ML estimates (not simulated directly):

W$_{0.13}$Si$_{0.82}$B$_{0.05}$ glass was studied in ML-r²SCAN (remark: a learned potential made the glass; the modulus is about 15% above a fully relaxed glass's), where its modulus of elasticity in tension equals 114 GPa.

the InGaSb (In content 43.75%)/InGaSb (In content 62.5%) interface (substrate: GaSb(001)) was studied in ML-HSE06+SOC (remark: this method failed a lab check), where its conduction band offset (In$_{0.625}$Ga$_{0.375}$Sb relative to In$_{0.4375}$Ga$_{0.5625}$Sb) equals -0.05 eV.

Within ML-r2SCAN+rVV10, monolayer MoSe2 on 1T-TaS2 is found to have an unrelaxed work of separation W$_{sep}$ of 0.34 J/m^2.

B$_{11}$Ga (space group P4/mmm) was studied in ML-r²SCAN, where its ΔH$_{f}$ equals 0.10 eV atom⁻¹.

Within an ML model of the study of a defect (r2SCAN, against HSE06's band edges), interstitial Ag (Ag$_{\mathrm{i}}$) in Ca$_{2}$Hf$_{3}$O$_{8}$ (space group C2/m) (remark: further charges may be stable) is found to have a defect formation energy E$_{f}$ (E$_{F}$ at midgap, most favorable chemical potentials) of 2.24 eV.

Within ML-r²SCAN, VNb$_{2}$Mo (space group Fm$\bar{3}$m) is found to have a ΔH$_{f}$ of -0.03 eV atom⁻¹.

Within ML-r2SCAN+rVV10, tetragonal SrO$_{2}$ (001) with a tetragonal W$_{2}$B (001) overlayer (remark: this method failed a lab check) is found to have an interfacial work of separation of 6.10 J/m^2.

amorphous Al58Mg16Ga15Zn11 oxide was studied in ML-r²SCAN (remark: a learned potential made the glass), where its static relative permittivity ε$_{r}$ equals 9.4.

the AlPSb (Sb content 62.5%)/InAlAs (In content 31.25%) interface (substrate: GaAs(110)) was studied in ML-HSE06+SOC (remark: this method failed a lab check), where its valence band offset (AlP$_{0.375}$Sb$_{0.625}$ relative to In$_{0.3125}$Al$_{0.6875}$As) equals 0.50 eV.

Within ML-r2SCAN with HSE06 band edges, a La dopant on an In site (LaIn) in Ag$_{2}$InBS$_{4}$ (space group I$\bar{4}$) (growth conditions giving the lowest defect formation energy) (remark: further charges may be stable) is found to have an E$_{form}$ (E$_{F}$ at midgap) of 1.25 eV.

TiCoNi2Sb4 (space group P4/mmm) was studied in ML-r2SCAN+rVV10, where its bulk modulus B equals 115 GPa.

Within ML-r2SCAN+U, V and Cr on each other's sites in SrGd2V2CrO10 (space group C2/c) (charge: 0) is found to have a defect formation energy E$_{form}$ of a closely spaced antisite pair of 0.77 eV.

VRh$_{3}$ on an InAlP$_{2}$ (001) substrate was studied in ML-r2SCAN with HSE06 band edges (remark: this method failed a lab check), where its n-type Schottky barrier equals 1.11 eV.

CsZnIr4Ge4 (space group P4/mmm) was studied in ML-r2SCAN+rVV10, where its estimated electronic band gap equals 0.00 eV.

Cm ScAl3N4(010) [wurtzite (11-20)] on Pm-3m PdCu3(111) was studied in ML-r2SCAN+rVV10 (remark: this method failed a lab check), where its interfacial work of separation equals 2.07 J/m^2.

glassy Ni$_{0.55}$Fe$_{0.17}$Co$_{0.06}$Sb$_{0.22}$ was studied in ML-r²SCAN (remark: a learned potential made the glass), where its ρ equals 8.63 g/cm³.

Within ML-r2SCAN+rVV10, TlOCl (space group Pmmn) is found to have a ΔH$_{f}$ of -0.92 eV atom⁻¹.

Lu$_{8}$O$_{11}$ (space group P$\bar{1}$) was studied in ML-r²SCAN, where its bulk modulus B equals 149 GPa.

The (11$\bar{2}$) surface of BaSn(AsO$_{4}$)$_{2}$ (space group C2/m) was studied in ML-r²SCAN, where its IP equals 7.55 eV.

the interface between Au$_{3}$Cd and a-ZrO$_{2}$ was studied in ML-r²SCAN (remark: a learned potential made the glass), where its unrelaxed work of separation equals 0.70 J/m^2.

The (132) surface of RbLiBr2 (space group Cmcm) was studied in ML-r2SCAN+rVV10, where its E$_{surf}$ equals 0.27 J/m^2.

Within ML-HSE06, a Cl dopant on an O site (ClO) in AgAlO$_{2}$ (space group P6$_{3}$/mmc) (remark: further charges may be stable) is found to have a trap level E$_{t}$ − E$_{v}$ (0/−) of 3.19 eV.

Within ML-r2SCAN+rVV10, Ga$_{0.08}$Ge$_{0.61}$Se$_{0.31}$ glass (remark: a learned potential made the glass) is found to have a formation energy per atom (E$_{form}$) of -0.06 eV atom⁻¹.

Ga$_{0.12}$Ge$_{0.08}$Si$_{0.13}$Se$_{0.67}$ glass was studied in ML-r2SCAN+D3 (remark: a learned potential made the glass), where its formation energy per atom (ΔE$_{f}$) equals -0.36 eV atom⁻¹.

Zn$_{12}$Ge$_{5}$SiO$_{24}$ (space group P1) was studied in ML-r²SCAN, where its high-frequency dielectric constant ε$_{∞}$ equals 3.38.

The (11$\bar{1}$) surface of BiNbO$_{4}$ (space group P2/c) was studied in ML-r²SCAN, where its IP equals 6.71 eV.

LiScBe$_{2}$O$_{4}$ (space group P4/nmm) was studied in ML-r²SCAN, where its static dielectric constant ε$_{0}$ equals 15.6.

TaTeSe (space group P2$_{1}$/m) was studied in ML-r2SCAN+rVV10, where its Drude plasma energy ħΩ_p equals 3.00 eV.

Within ML-r2SCAN+rVV10, In (101) bonded to rock salt-structured VN (110) (remark: this method failed a lab check) is found to have an interfacial work of separation of 1.87 J/m^2.

SiTaYO$_{x}$N$_{y}$ glass (Si:Ta:Y = 66:30:4, O:N = 73:27) was studied in an ML model of a learned potential, where its ρ equals 4.27 g/cm³.

Within ML-r²SCAN, In7Si2 (space group Cmce) is found to have an estimated electronic band gap of 0.00 eV.

Cu3Ni4Pd14Rh (space group P2/m) was studied in ML-r²SCAN, where its Drude plasma energy ħΩ_p equals 4.53 eV.